Estimates, from a fitted model

# ML-estimated ΔH_f [eV/atom]; ML-estimated melting point T_m [kelvin]; ML-estimated total thermal conductivity [W m⁻¹ K⁻¹]; ML-estimated Debye temperature θ_D [kelvins]; ML-estimated volume modulus [GPa]
K2SiCl6 -1.83 700 0.93 198 14.3
Lu-Al compound LuAl4 -0.32 1300 35.5 357 83
YbS3 (ytterbium sulfide) -1.36 1300 2.54 252 48.9
Mn3O1.89In0.06 -1.44 1700 5.4 436 111
Li3YCl6 (lithium yttrium chloride) -2.32 810 1.20 281 25.0
Au-Al compound AuAl (space group Fd-3m) -0.41 1200 47.5 246 125
K2SiTe3 -0.79 850 0.88 141 14.3
K2H2SeO5 -1.42 660 1.12 268 23.0